Rough figures, taken from calculations and perturbed at random.

With approximate r2SCAN meta-GGA, the E<sub>seg</sub> (from bulk Ge) for O_i at the Si<sub>0.5</sub>Ge<sub>0.5</sub>/Ge(001) heterointerface (0.78×10¹⁴/cm²) (remark: the alloy is an ordered stand-in) is about -1.87 eV.
Entry for H migration by the interstitial mechanism in SiC (P63mc, 4H, charge +1): approximate r2SCAN meta-GGA upper-bound migration barrier for 3D percolation = about 0.54 eV.
Within approximate r2SCAN meta-GGA, the segregation energy at the most favorable site for the Re impurity in HCP Co at T = 500 K comes to about -0.20 eV.
According to approximate PBE0, the pairing energy for C<sub>Al</sub><sup>-3</sup> + Ge<sub>Al</sub><sup>-1</sup> ⇌ (C<sub>Al</sub>–Ge<sub>Al</sub>)<sup>-4</sup> (isolated defects minus complex) for C incorporated on the Al sublattice paired with Ge incorporated on the Al sublattice in α-Al<sub>2</sub>O<sub>3</sub> (remark: C_Al–Ge_Al(-4) can rearrange into a lower defect; C_Al–Ge_Al(-4) has rearranged away from the named sites; the host may rearrange around C_Al–Ge_Al(-4); C_Al–Ge_Al(-4) may not be converged; the host may rearrange around C_Al(-3)) equals 1.22 eV.
In the case of Bi in place of As at the interface of Al0.5Ga0.5As on GaAs(001) (1.56×10¹⁴ per cm²), the relative energy (substituting for As in atomic layer 3 of GaAs, vs. main interface site) from approximate HSE06 hybrid DFT is 0.04 eV.
With the approximate HSE06 hybrid DFT functional, the segregation energy from bulk GaAs for In<sub>0.25</sub>Ga<sub>0.75</sub>As on (001) GaAs with Te substitution for As at the interface (1.56×10¹⁴/cm²) works out to -0.13 eV.
The short answer is that the approximate r2SCAN meta-GGA pairing energy for B<sub>Ga</sub><sup>+1</sup> + Cd<sub>Ga</sub><sup>0</sup> ⇌ (B<sub>Ga</sub>–Cd<sub>Ga</sub>)<sup>+1</sup> (isolated defects minus complex) for B incorporated on the Ga sublattice paired with Cd incorporated on the Ga sublattice in wurtzite GaN (#186) is about 0.21 eV.
This section concerns a Lu<sub>3</sub>Si<sub>5</sub>/4H-SiC(0001) Schottky contact (remark: this method failed its lab check), whose Schottky barrier height for holes in approximate r2SCAN with HSE06 band edges is 2.18 eV.
According to approximate r2SCAN meta-GGA, the metastable (+2/+1) defect level above the top of the valence band for O incorporated on the P sublattice paired with O incorporated on the P sublattice in cubic InP (#216) equals about 0.16 eV.
